Estimates for ideal, clean interfaces

Crystal & Theory & Remark & Work of separation W$_{sep}$ [J m-2] \\
\hline
fcc Au (110) on a hexagonal MnTe (0001) substrate & surrogate r²SCAN+rVV10 & this method failed a lab check: work of separation & 1.29 \\
Fe (110) in contact with YSi (010) (CrB structure) & surrogate r²SCAN+rVV10 & this method has passed no lab check, and failed one on pairs that react & 2.67 \\
hexagonal PtSn (10-10) on a C49 ZrSi$_2$ (021) substrate & surrogate r²SCAN+rVV10 & - & 1.87 \\
fcc Cu (110) on a hexagonal Sc$_2$O$_2$S (0001) substrate & surrogate r²SCAN+rVV10 & this method failed a lab check: work of separation & 0.93 \\
fcc Au (110) on a fcc Ag (111) substrate & surrogate r²SCAN+rVV10 & - & 2.26 \\
cubic CoAl (111) on a tetragonal Nb$_5$Se$_4$ (110) substrate & surrogate r²SCAN+rVV10 & - & 2.41 \\
cubic Mg$_2$Ge (110) on a cubic SiGe (110) substrate & surrogate r²SCAN+rVV10 & - & 1.68 \\
Ga (010) in contact with WB (110) (α-MoB structure) & surrogate r²SCAN+rVV10 & this method has passed no lab check, and failed one on pairs that react & 2.37 \\
cubic Mo$_3$Ga (100) on an α-Ti$_2$Se (100) substrate & surrogate r²SCAN+rVV10 & - & 3.64 \\
orthorhombic Pd$_3$Te$_2$ (010) on a tetragonal BaWO$_4$ (001) substrate & surrogate r²SCAN+rVV10 & this method failed a lab check: work of separation & 0.56 \\
P4/mbm Mo3B2(201) on Pnnm PtGe2(110) & surrogate r²SCAN+rVV10 & - & 2.82 \\
hexagonal Ti$_2$InN (0001) on a tetragonal Ta$_2$Si (101) substrate & surrogate r²SCAN+rVV10 & - & 4.25 \\
hexagonal Co (10-10) on a monoclinic HfO$_2$ (10-1) substrate & surrogate r²SCAN+rVV10 & this method failed a lab check: work of separation & 1.72 \\
orthorhombic YGe (001) on a rhombohedral KNdTe$_2$ (0001) substrate & surrogate r²SCAN+rVV10 & this method failed a lab check: work of separation & 0.31 \\
hexagonal Sc$_5$Ge$_3$ (10-10) on a tetragonal AlGaAs$_2$ (112) [zincblende (110)] substrate & surrogate r²SCAN+rVV10 & this method failed a lab check: work of separation & 2.18 \\
bcc Na (100) on a hexagonal Zr (10-10) substrate & surrogate r²SCAN+rVV10 & - & 1.11 \\
C15 NdMg$_2$ (111) on a tetragonal WB (001) substrate & surrogate r²SCAN+rVV10 & - & 3.09 \\
fcc Au (111) on a β-WP$_2$ (021) substrate & surrogate r²SCAN+rVV10 & - & 1.63 \\
P4/mbm Mo3B2(110) on P4/mmm FePt(101) & surrogate r²SCAN+rVV10 & - & 4.81 \\
tetragonal TiAl (110) on a cubic HfW$_2$ (100) substrate & surrogate r²SCAN+rVV10 & - & 4.28 \\
R-3m Y2C(0001) on P6/mmm TiB2(10-11) & surrogate r²SCAN+rVV10 & - & 2.84 \\
Pm-3m HoRh(110) on R3c BiFeO3(11-20) & surrogate r²SCAN+rVV10 & this method failed a lab check: work of separation & 3.25 \\
hexagonal LaGa$_2$ (0001) on a cubic DyH$_2$ (111) substrate & surrogate r²SCAN+rVV10 & - & 1.79 \\
Pm-3m Ca3SnO(110) on Fm-3m SrF2(110) & surrogate r²SCAN+rVV10 & - & 1.05 \\